a-(Al$_2$O$_3$)$_{0.77}$(Ta$_2$O$_5$)$_{0.16}$(La$_2$O$_3$)$_{0.07}$ by ML-r2SCAN meta-GGA (remark: a learned potential made the glass) => static relative permittivity ε$_r$ 11.5
AlTl/Al$_2$O$_3$ interface by ML-r2SCAN meta-GGA (remark: a learned potential made the glass) => unrelaxed W$_{ad}$ 0.83 J/m2
TaBO$_4$(100) with a MgCl$_2$(0001) overlayer by ML-r2SCAN+rVV10 with HSE06 band edges => VBM of MgCl$_2$ relative to TaBO$_4$ 0.23 eV
Ge2 Li1 Nd1 O6 [Pmc2$_1$] by ML-r2SCAN meta-GGA => optical permittivity ε$_{opt}$ 3.93
Cs3AgSn2H9 [I4/mmm] by ML-r2SCAN+U+rVV10 => formation energy -0.17 eV atom⁻¹
KTaO3/BiAl0.5Lu0.5O3 on PrInO3(001) by an ML model of a dielectric-dependent hybrid + spin-orbit coupling (remark: this method failed a lab check) => VBM of KTaO$_3$ relative to BiAl$_{0.5}$Lu$_{0.5}$O$_3$ -0.44 eV
Ba7SrTc7MoO24 [P-1], at 300 K by ML-r2SCAN+U => isotopically pure lattice thermal conductivity 4.5 W/m-K
Ba6 O18 W3 Y2(0001) surface [R$\bar{3}$m], from the bulk band edges by ML-r2SCAN meta-GGA => ionization potential 4.97 eV
Li2 Mg1 Pb1 S4 [C2] by ML-r2SCAN meta-GGA => shear modulus of elasticity 20.1 GPa
Ca2Pt6In [P-3m1], (0001) surface by ML-r2SCAN meta-GGA => vacuum work function 3.77 eV
As1 Sc2 Se1(001) surface [P4/nmm] by ML-r2SCAN meta-GGA => vacuum work function 3.29 eV
Ir1 Pt9 [C2/m] by ML-r2SCAN meta-GGA => incompressibility 278 GPa
In0.8125Ga0.1875As/In0.6875Ga0.3125As0.9375Sb0.0625 on InP(001) by ML-HSE06 + spin-orbit coupling (remark: this method failed a lab check) => CBM of In$_{0.6875}$Ga$_{0.3125}$As$_{0.9375}$Sb$_{0.0625}$ relative to In$_{0.8125}$Ga$_{0.1875}$As 0.02 eV
Ge2 Pd3 [Cmcm] by ML-r2SCAN meta-GGA => incompressibility 150 GPa
a-(ZnO)$_{0.61}$(SiO$_2$)$_{0.25}$(HfO$_2$)$_{0.14}$ by ML-r2SCAN meta-GGA (remark: a learned potential made the glass) => static relative permittivity ε$_r$ 11.2
Na2WF6 [P42/mnm] by ML-HSE06, on the structure from r2SCAN+U => optical permittivity ε$_{opt}$ 2.03
amorphous Te56Sn12S32 by ML-r2SCAN+rVV10 (remark: a learned potential made the glass) => E 20.6 GPa
ScGaF6 [P321] by ML-r2SCAN meta-GGA => r2SCAN high-frequency relative permittivity 2.17
Ag(100)/BiOI monolayer by ML-r2SCAN+rVV10 with HSE06 band edges (remark: this method failed a lab check) => n-type Schottky barrier -0.57 eV
SrSi/SiGe(110) metal-semiconductor junction by ML-r2SCAN with HSE06 band edges (remark: this method failed a lab check) => n-type Schottky barrier 0.70 eV
Br1 Sb5 Sr3 [P$\bar{3}$m1] by ML-r2SCAN meta-GGA => shear modulus of elasticity 15.4 GPa
O32 Ti1 W7 Zn16 [C2] by ML-r2SCAN+U => shear modulus of elasticity 36.9 GPa
β-Al0.75Ga1.25O3/β-Al1.5Ga0.5O3 on β-AlIn0.25Ga0.75O3(−201) by an ML model of a dielectric-dependent hybrid + spin-orbit coupling (remark: this method failed a lab check) => VBM of β-Al$_{0.75}$Ga$_{1.25}$O$_3$ relative to β-Al$_{1.5}$Ga$_{0.5}$O$_3$ 0.26 eV
film of TiB$_2$(0001) on Ni$_3$S$_2$(10$\bar{1}$1) by ML-r2SCAN+rVV10 (remark: this method failed a lab check) => work of separation (WoS) 3.85 J/m2